Estimated by a model fitted to DFT

ML-predicted HSE06 hybrid DFT gives Sn on In's site next to Sr on Ga's site in InGaZnO4 in P2/m (an ordered alloy) a binding energy Eb (energy cost of separating the pair) for Sn(In) (q = +1) + Sr(Ga) (q = -1) ⇌ (Sn(In)–Sr(Ga)) (q = 0) of 0.35 eV.